Q: What does ML-r2SCAN+rVV10 give for Hf4C2S (0001) [No. 166]?
A: The E_surf is 1.68 J/m².

Task: estimate the ML-DFT (r2SCAN) result for La6GeSi2 [No. 71].
Answer: heat of formation -0.61 eV atom⁻¹

Q: What does ML-DFT (r2SCAN) give for Sr4OF6 [No. 137]?
A: The hole effective mass is 16.2 m_e.

Q: What does ML-hybrid DFT (HSE06) give for glassy SiTaYOx (Si:Ta:Y = 84:9:7) (remark: a learned potential made the glass)?
A: The estimated band gap including tail states is 5.62 eV.

Q: What does an ML model of a dielectric-dependent hybrid+SOC give for the LaScO3/Sr0.5Ba0.5TiO3 heterojunction, coherently strained to (001)-oriented SrSnO3 (remark: this method failed a lab check)?
A: The valence band discontinuity ΔEv (positive if higher in the first layer) is -0.37 eV.

Task: estimate the ML-r2SCAN+rVV10 result for C16H13FN2O2 [No. 2].
Answer: electron band mass 7.2 m_e

Q: What does an ML model of a dielectric-dependent hybrid+SOC give for the β-AlGaO3/β-Ga0.5Al1.5O3 heterojunction, coherently strained to (001)-oriented β-AlIn0.5Ga0.5O3 (remark: this method failed a lab check)?
A: The conduction band discontinuity ΔEc (positive if higher in the second layer) is 0.36 eV.

Q: What does ML-r2SCAN+rVV10 give for glassy silicon aluminum boron oxynitride (Si0.87Al0.08B0.05O0.544N0.927) (remark: a learned potential made the glass)?
A: The formation energy per atom (E_form) is -1.67 eV atom⁻¹.